Q: What does ML-r2SCAN with HSE06's shift give for a-S-Te-Ge (22 at.% Te and 12 at.% Ge, balance S) (remark: a learned potential made the glass; this method failed a lab check)?
A: The predicted Tauc band gap is 1.3 eV.

Task: estimate the ML-r2SCAN with HSE06's shift result for amorphous zirconium tantalum silicon yttrium oxide (Zr₀.₆₃Ta₀.₂₁Si₀.₁₁Y₀.₀₅O₂.₀₈) (remark: a learned potential made the glass; this method failed a lab check).
Answer: predicted Tauc band gap 5.0 eV

Q: What does ML-r2SCAN with HSE06's shift give for a-Te-Si-Ti (28 at.% Si and 14 at.% Ti, balance Te) (remark: a learned potential made the glass; this method failed a lab check)?
A: The predicted Tauc band gap is 1.1 eV.

Task: estimate the ML-r2SCAN with HSE06's shift result for amorphous gallium silicon hafnium oxide (Ga₀.₅₅Si₀.₃₉Hf₀.₀₆O₁.₇₂₅) (remark: a learned potential made the glass; this method failed a lab check).
Answer: predicted Tauc band gap 4.5 eV

Q: What does ML-r2SCAN with HSE06's shift give for amorphous Ga38La13Si21Te28 (remark: a learned potential made the glass; this method failed a lab check)?
A: The predicted Tauc band gap is 1.1 eV.

Task: estimate the ML-r2SCAN with HSE06's shift result for amorphous aluminum boron germanium yttrium oxide (Al₀.₇₁B₀.₁₂Ge₀.₁Y₀.₀₇O₁.₅₅) (remark: a learned potential made the glass; this method failed a lab check).
Answer: predicted Tauc band gap 5.3 eV

Q: What does ML-r2SCAN with HSE06's shift give for a-Te-Zn-O (cation ratio Te:Zn = 84:16) (remark: a learned potential made the glass; this method failed a lab check)?
A: The predicted Tauc band gap is 3.6 eV.

Task: estimate the ML-r2SCAN with HSE06's shift result for a-(Hf₀.₅₈Zr₀.₂₈Si₀.₁₄)O₂ (remark: a learned potential made the glass; this method failed a lab check).
Answer: predicted Tauc band gap 5.4 eV